# Neural-network predictions for known or invented materials (not first-principles results)

According to ML-DFT (r2SCAN), AgYSeS (C2) has a low-frequency dielectric constant of 16.4. According to ML-r2SCAN and r2SCAN+rVV10, the cerium plutonium sulfide Ce2PuS6 (Immm) has a low-frequency dielectric constant of 28.0.